YZnIn2 [Pnma] | ML-r²SCAN | percentage of solar radiation absorbed by an opaque slab 38 %
Sr3Cr5Zn6 [C2] | ML-r²SCAN | unscreened free-carrier plasma energy ħω_p 1.9 eV